Surrogate-model predictions for real and hypothetical materials.

* Nb2SnO5F (Pmm2, No. 25): ML-r²SCAN plasma frequency 2.40 eV
* Ca6AsSe2I3 (C2/m, No. 12): ML-r2SCAN+rVV10 plasma frequency 2.86 eV
* Au2La13 (P-1, No. 2): ML-r²SCAN plasma frequency 1.84 eV
* HfMnAu4 (C2/m): ML-r²SCAN plasma frequency 4.23 eV
* HgCu2La4Ge (P-6m2, No. 187): ML-r²SCAN plasma frequency 2.24 eV
* Ta2Ti4Ge3C3 (C2/c, No. 15): ML-r²SCAN plasma frequency 4.22 eV
* IrRu3Hf4 (I4/mmm, No. 139): ML-r²SCAN plasma frequency 4.23 eV
* Sn4RhFe (I422, No. 97): ML-r²SCAN plasma frequency 2.93 eV
* NbV3Ni2Se12 (Pmmm): ML-r²SCAN plasma frequency 1.62 eV
* CuBe2ZrSe3S2 (P4/mmm, No. 123): ML-r2SCAN+rVV10 plasma frequency 2.53 eV
* Pd7Sn8Ag (P213, No. 198): ML-r²SCAN plasma frequency 4.00 eV
* Au2Cu2Mg (C2/m, No. 12): ML-r²SCAN plasma frequency 7.72 eV
* YPd14In (P4/mmm): ML-r²SCAN plasma frequency 3.82 eV
* Fe11LuP6 (P-1, No. 2): ML-r²SCAN plasma frequency 1.44 eV
* In3Rh2Hf2Y (Amm2, No. 38): ML-r²SCAN plasma frequency 3.52 eV
* BaFeGa2Mn (P4/mmm): ML-r²SCAN plasma frequency 2.08 eV
* Pd6Ge5Sb (P21/m, No. 11): ML-r²SCAN plasma frequency 4.62 eV
* Sb5Se5Te2 (C2/m): ML-r2SCAN+rVV10, from the Fermi surface ⟨ħω_p⟩ 2.91 eV
* Sn7InAg24 (Imm2, No. 44): ML-r²SCAN plasma frequency 5.29 eV
* Cu2Zn2Zr3B (Fm-3m, No. 225): ML-r²SCAN plasma frequency 2.32 eV
* Rh6TaSb (I4/mmm, No. 139): ML-r²SCAN plasma frequency 3.92 eV
* InAlNaS2O10 (Cm, No. 8): ML-r²SCAN plasma frequency 0.86 eV
* MnMgLa4Ca2 (P-1, No. 2): ML-r²SCAN plasma frequency 1.62 eV
* CrCuSe4 (P2/m, No. 10): ML-r2SCAN+rVV10 plasma frequency 1.97 eV
* Sc3Ti3GaSi (R3m): ML-r²SCAN plasma frequency 1.79 eV
* Sc4CuRh2Au (R-3m): ML-r²SCAN plasma frequency 5.22 eV
* Ni5Y2Si4 (Fmmm, No. 69): ML-r²SCAN plasma frequency 3.80 eV
* Cr3WB4 (P-4, No. 81): ML-r²SCAN plasma frequency 1.94 eV
* Au3Ru6GaLa2 (P6/mmm, No. 191): ML-r²SCAN plasma frequency 3.60 eV
* PtRuMn6 (P4/mmm, No. 123): ML-r²SCAN plasma frequency 3.61 eV
* W2FeGa2Ti7C4 (I-4m2, No. 119): ML-r²SCAN plasma frequency 2.48 eV
* Hf8Mg3In2B10 (C2/m): ML-r²SCAN plasma frequency 3.26 eV